# Estimates from a network trained on simulations

## Al2SnTe(021) surface (Cm)
ML-RPBE results
Ead of N using RPBE: -0.2 eV

## Au3Zn on AlN(000-1)
ML-r²SCAN with HSE06 band edges results
remark: this method failed a lab check
ΦBn: 3.5 eV